Surrogate-model predictions

1. Ir(110) [Fm-3m] on an Ir3Si(001) [I4/mcm] substrate: ML-predicted r2SCAN+rVV10 work of separation 5.36 J/m^2
2. CuPd(110)/VSi-terminated V3Si(001): ML-predicted r2SCAN+rVV10 (remark: this method has passed no lab check, and failed one on pairs that react) work of separation 4.25 J/m^2